| Formula | Symmetry | Method | Intrinsic resistivity at 300 K [uOhm cm] |
|---|---|---|---|
| Li2ScAl3Rh2 | R-3m | ML-r²SCAN | 19.8 |
| SrPd5 | P6/mmm | ML-r²SCAN | 20.4 |
| Ba4ZnSnSbTe4 | P2_1/m | ML-PBEsol + SOC | 89 |
| Nd2ScGe2 | P4/mbm | ML-r²SCAN | 97 |
| MnGe4 | Pnnm | ML-GGA-PBEsol | 60 |
| BaIrPtBi2 | I4/mmm | ML-r²SCAN | 47 |
| YPdMn | P-62m | ML-r²SCAN | 72 |
| Ca7Ta5Al14Si14Ge14B12 | P-4m2 | ML-r²SCAN | 37.4 |
| CaMgAl4 | F-43m | ML-r²SCAN | 11.0 |
| InPd3Rh2Br | I4/mmm | ML-r²SCAN | 40.7 |
| Pd5TlGa | P4/mmm | ML-PBEsol + SOC | 10.0 |
| ZrMgCa | P-62m | ML-r²SCAN | 94 |
| Ca3Co3N5 | P-1 | ML-r²SCAN | 109 |
| LaMg4Ir | P3_221 | ML-GGA-PBEsol | 53 |
| Sc2Ti2ZnFeRh6W | I-4 | ML-GGA-PBEsol | 37.3 |
| Li2Y3Sn7Ir2Pt6 | P4/nmm | ML-PBEsol + SOC | 42.6 |